# Machine-learning estimates for real and hypothetical materials

At the ML-r2SCAN+rVV10 level, Fm-3m CaO(100) on Fm-3m TaN(100), fit 2 (remark: this method failed a lab check) shows a work of separation per unit area of 0.98 J m-2.
According to ML-r2SCAN+rVV10 with HSE06 band edges, 1L α-In2Se3 (octahedral In down) in contact with TiTe2 (remark: this method failed a lab check) has a Schottky barrier Φn of -0.12 eV.
According to ML-r2SCAN+U+rVV10, the (001) MoSb2O6 surface (space group C2/m) has an ionization potential (IP) of 6.71 eV.
At the ML-r2SCAN+rVV10 with HSE06 band edges level, Ba2SnO4(001) on top of Ge(100), fit 2 shows a valence band lineup (Ba2SnO4 measured from Ge) of -3.58 eV.
At the ML-r2SCAN meta-GGA level, Mg7Mo5 (space group P4/mmm) shows a room-temperature resistivity of 23.1 μΩ·cm.
According to ML-r2SCAN+rVV10, Fddd RuGa2(001) on P3221 SiO2(01-11) (remark: this method failed a lab check) has a work of separation per unit area of 1.38 J m-2.
At the ML model of a dielectric-dependent hybrid + spin-orbit coupling level, Sr0.5Pb0.5SnO3/Ba0.5Ca0.5Sn0.75Ti0.25O3 on KTaO3(001) (remark: this method failed a lab check) shows a valence band lineup (Sr0.5Pb0.5SnO3 measured from Ba0.5Ca0.5Sn0.75Ti0.25O3) of 0.99 eV.
According to ML-r2SCAN meta-GGA, a neutral vacancy on the silver sublattice in AgSbS2 (space group P21/m) (Ag-rich) has an energy of formation of 0.71 eV.
According to ML-r2SCAN meta-GGA, Ti5MoSn2 (space group P42/mcm) has an estimated energy band gap of 0.00 eV.
According to ML-r2SCAN meta-GGA, MgFe (space group P4/mmm) has a modulus of rigidity of 37.8 GPa.
At the ML-HSE06 + spin-orbit coupling level, GaAs0.25P0.75/GaAs0.9375P0.0625 on Ge(110) (remark: this method failed a lab check) shows a valence band lineup (GaAs0.25P0.75 measured from GaAs0.9375P0.0625) of -0.22 eV.
At the ML-r2SCAN with hybrid band edges level, amorphous Hf0.6Ti0.4O1.45N0.36 on 4H-SiC (remark: a learned potential made the glass; this method failed a lab check) shows a conduction band lineup (Hf0.6Ti0.4O1.45N0.36 measured from 4H-SiC) of -0.33 eV.
At the ML-HSE06 + spin-orbit coupling level, an AlAs1−xPx (x = 0.1875)/In0.25Al0.75As0.875Sb0.125 heterostructure grown on In0.75Al0.25As(001) (remark: this method failed a lab check) shows a conduction band lineup (In0.25Al0.75As0.875Sb0.125 measured from AlAs0.8125P0.1875) of 0.30 eV.
According to ML-HSE06 + spin-orbit coupling, a GaAs1−xPx (x = 0.4375)/CdxMg1−xS (x = 0.375) heterostructure grown on InP0.9375Sb0.0625(110) (remark: this method failed a lab check) has a valence band lineup (GaAs0.5625P0.4375 measured from Cd0.375Mg0.625S) of 1.88 eV.
At the ML-r2SCAN meta-GGA level, the (001) Sr3Zr4MoC2N5 surface (space group Amm2) shows a vacuum work function of 2.55 eV.
According to ML-r2SCAN+rVV10 with HSE06 band edges, a film of hexagonal YSi2(10-11) on Zn2SnO4(010) [spinel (110)] (remark: this method failed a lab check) has a Schottky barrier Φn of 0.03 eV.